Estimated by a model fitted to DFT

Task: estimate the ML-estimated HSE06 result for the first-neighbour pair formed by the N_O substitutional defect and interstitial Fe in baddeleyite-type HfO2 (remark: shallow levels aren't counted).
Answer: transition level below conduction band (+5/+3) 4.93 eV